Predictions of a model fitted to DFT for materials that may not exist:

Formula; Space group; Functional; Remark; Predicted electronic band gap [eV]
Na2Mn2(C2O4)(SO3)2·2H2O; C2/c; ML-HSE06; -; 4.45
Ac3As8Cu3TeZr2; P21/m; ML-HSE06; -; 0.00
Ca3BN3; P63/mmc; ML-HSE06; -; 1.99
HoO3Se3Y3; Ia-3; ML-HSE06; 4f levels left out; 3.06
CsGaP; C2/m; ML-GW (G0W0@r2SCAN); -; 1.36
CdIn2S4 (cadmium thioindate); I-4; ML-HSE06+D3; -; 2.55
As5La12S2Sn5; P3m1; ML-HSE06; -; 0.00
Ba2CuF14MgMn2; C2/c; ML-HSE06; -; 3.57
CaI2·6H2O; P321; ML-HSE06; -; 4.63
Li2O2Pt; Immm; ML-GW (G0W0@r2SCAN); -; 3.61
Cl14KZr; P1; ML-HSE06; -; 1.55
C4H10N16O8; Ibam; ML-HSE06; -; 2.70
MnIn2SbO8; Cmmm; ML-HSE06; -; 0.00
Li6MgSr2; P-3m1; ML-HSE06; -; 0.00
Al2GeTe; I-42d; ML-G0W0 with spin-orbit coupling; -; 1.74
Se4Sn2Zn; C2; an ML model of an optimally tuned hybrid with spin-orbit coupling; -; 1.12
BeCl2 (beryllium dichloride); Ibam; ML-HSE06+D3; -; 7.92
Li2ZnN2H2; Pbcn; ML-HSE06; -; 3.23
Cd3InAsSe2S; Pmm2; ML-HSE06; -; 1.06
F6Se2TiZn3; P-3m1; ML-HSE06; -; 3.79
O8RhSrV4; P3m1; ML-HSE06; -; 1.29
BaTaNbO6; P-1; ML-HSE06; -; 5.44
AuBr3Rb4; Cmmm; ML-HSE06; -; 4.17
Mo3S2Se2Te2; P3m1; ML-HSE06; -; 0.16